A fitted model's guesses for possibly hypothetical materials (not calculations).

| Formula | Space group | Case | Theory | Remark | Result |
|---|---|---|---|---|---|
| SrGaH₅ | Pbcm | - | ML-r²SCAN | - | modulus of rigidity 18 GPa |
| spinel MnSc₂Se₄ | - | neutral selenium-site vacancy (V_Se), at the Se-rich extreme | ML-r²SCAN+rVV10 | - | ΔE_f 4.2 eV |
| amorphous SiO₂-TiO₂-MgO (14 mol% TiO₂ and 14 mol% MgO, balance SiO₂) | - | - | ML-r²SCAN | a learned potential made the glass | predicted band gap including tail states 3.2 eV |
| amorphous Co60Fe24Zr13Si3 | - | - | ML-r²SCAN | a learned potential made the glass | formation energy relative to the pure elements 0.0 eV/atom |
| BaTiO₃/Y₀.₅Bi₀.₅ScO₃ interface, strained to AgNbO₃ (001) | - | - | an ML model of a dielectric-dependent hybrid+SOC | this method failed a lab check | band offset CBM(Y₀.₅Bi₀.₅ScO₃) − CBM(BaTiO₃) 1.8 eV |
| La2S3 | C2/m | - | ML-r²SCAN and r²SCAN+rVV10 | - | ε(0) 18 |
| P6/mmm TiB2(10-11) on Fm-3m Cs2PtCl6(100) | - | - | ML-r²SCAN+rVV10 | this method failed a lab check | ideal work of separation (W_sep) 0.2 J/m² |
| Zn₂SiS₄ | I-42m | - | ML-r²SCANh | without LO-TO splitting | top zone-centre optical mode 527 cm-1 |